Properties predicted by machine learning.

[an ML model of the study of a defect (r2SCAN, against HSE06's band edges)] Si2OS3 (P-4n2), Ti_S (remark: further charges may be stable): defect formation enthalpy at mid-gap EF under the growth conditions most favourable to the defect = 4.2 eV
[ML-r2SCAN with HSE06 band edges] TiO2 (C2/m), N on O's site, in the growth that favours it most (remark: further charges may be stable): midgap formation energy = 2.2 eV
[ML-r2SCAN with HSE06 band edges] Cu2CdSnSe2S2 (C2), In on Sn's site, in the growth that favours it most (remark: further charges may be stable): midgap formation energy = 0.5 eV
[ML-r2SCAN with HSE06 band edges] Si3N4 (Fd-3m), H_i, optimal growth conditions for forming the defect (remark: further charges may be stable): midgap formation energy = 2.7 eV
[an ML model of the study of a defect (r2SCAN, against HSE06's band edges)] Cu3In2AlSe6 (C2), Tb dopant on a Cu site (remark: further charges may be stable): defect formation enthalpy at mid-gap EF under the growth conditions most favourable to the defect = 2.0 eV
[an ML model of the study of a defect (r2SCAN+rVV10, against HSE06's band edges, with one trapped carrier's self-interaction removed)] Be3ZnCd4S8 (P-4), Nd_Cd (remark: further charges may be stable): defect formation enthalpy at mid-gap EF under the growth conditions most favourable to the defect = 1.1 eV
[ML-r2SCAN+rVV10 with HSE06 band edges] Bi2O2(TeO3) (Aem2), N on Te's site, in the growth that favours it most (remark: further charges may be stable): midgap formation energy = 3.4 eV
[ML-r2SCAN with HSE06 band edges] LaV3O9 (P21/m), Zr on La's site, in the growth that favours it most (remark: further charges may be stable): midgap formation energy = 1.3 eV